A fitted model's guesses for possibly hypothetical materials (not first-principles results)

Ti2Cs3As2I6Cl11 in P-3m1 / ML-r2SCAN+rVV10 / electron eff. mass (ab plane) 5.6 m_0
TiPd3O8 in R-3m / ML-DFT-r2SCAN / electron eff. mass (ab plane) 1.20 m_0
LaBiS3 in R3m / ML-r2SCAN+rVV10 / electron eff. mass (ab plane) 0.50 m_0
tin ditelluride in I4/m / ML-r2SCAN+rVV10 / electron eff. mass (ab plane) 0.54 m_0
TiBa3O5 in P4/ncc / ML-DFT-r2SCAN / electron eff. mass (ab plane) 1.52 m_0
Na2RbSbBr6 in R3 / ML-r2SCAN+rVV10 / electron eff. mass (ab plane) 2.36 m_0
Ru3PoO6 in R3 / ML-r2SCAN+U / electron eff. mass (ab plane) 3.8 m_0
BaCs6Cl8 in R-3 / ML-r2SCAN+rVV10 / electron eff. mass (ab plane) 0.48 m_0